# A fitted model's guesses (not calculations)

When PbScIn9Hf(FeO3)12 (P3, no. 143) is calculated with ML-DD-r2SCANH with spin-orbit coupling, the DD-r²SCANH Eg(min. direct) − Eg(fundamental) is 0.051 eV.